Estimates, from a fitted model

For each compound: ML-estimated forbidden gap [electron volts]; ML-estimated thermal conductivity [W/(m K)]; ML-estimated point of fusion [kelvin]
Bi3NdO6 (space group C2/c) | 2.64 1.1 1437
K3Sb1.4Bi0.6Br9 | 2.36 0.32 783
Ag2S3SeSiSr | 1.99 0.49 1227
CsLaSi0.1Ge0.9S4 | 3.58 0.9 1324
CsEuGeSe4 | 1.43 0.8 1084
BiGa2S4 | 1.88 1.5 1206
Mg8InAgSe4S6 | 2.96 1.8 1469
AgNaS2Zn | 2.41 0.9 1111